At the ML-r2SCAN+rVV10 level, Mg and Ni on each other's sites in Mg3NiO4 (space group Pmmn) (charge: 0) shows an energy required to interchange two atoms on nearby lattice sites of 0.05 eV.